Estimates, from a fitted model

Columns: ML-estimated bandgap [eV]; ML-estimated thermal conductivity [W/(m K)]; ML-estimated formation enthalpy per atom [eV/atom]; ML-estimated static dielectric constant ε(0)
AgP0.1In0.9SiS4 2.83 0.8 -0.67 9.4
ZnP 1.25 3.1 -0.30 18.0
TbSbO4 4.09 5.0 -2.68 13.5
Ta2GeO6 2.94 2.7 -2.68 54
Sr2FeSnAs 0.15 1.1 -0.75 18.2
Ga1.3In0.7Se3 2.21 1.2 -0.75 10.8
RbAuI1.8Cl1.2 1.32 0.50 -0.89 10.5
Mo0.64W0.36S2 (space group #194) 1.96 77 -0.96 11.8
Ba0.87Sn0.13S 2.87 0.9 -2.14 15.1
BaSiAg2O4 (space group #121) 2.65 1.3 -2.08 11.4
Tl4SnBr6 2.63 0.27 -0.87 33.0
MgZn2Sb2 0.30 2.0 -0.27 27.1
Ag2ZnPbS4 1.48 1.0 -0.38 11.2
PrNdO3 4.58 2.0 -3.73 25.7
O4Pb2Zr 2.93 1.7 -2.22 50
CuAgB2S6 2.13 1.7 -0.33 8.4
CsYBi6Te3O17 3.04 0.8 -1.52 30.5
Tb2S2.7Se0.3 2.56 1.5 -2.37 16.9
Nd4AlAsS9 2.32 0.8 -1.83 16.7
Ba4Ge3S8.3O0.7Cl2 3.11 0.74 -1.68 9.3
Zn0.9Ni0.1Sb2O6 3.23 18 -1.68 11.9
Pb0.9Sr0.1Se 0.43 1.0 -0.64 212
SrAg2P4O12 4.33 1.3 -2.30 7.9
Ca2SmReMoS10 1.40 1.3 -1.25 13.0
Eu5RuCl6O4 1.90 1.8 -2.80 10.7
Cs3PS3O13 6.94 1.0 -2.01 5.6
Rb2Ag4S2.2Se0.8 1.21 0.36 -0.61 12.2
CaEr2Se4 2.36 1.9 -2.14 14.0
CoGeTe0.96O0.04 0.35 5.0 -0.25 36.2
Rb2Mg5P4 2.07 3.2 -0.83 11.8
KSmS3 2.37 1.4 -1.68 12.1
AgScTe2 (space group I-42d) 0.94 1.1 -0.90 19.0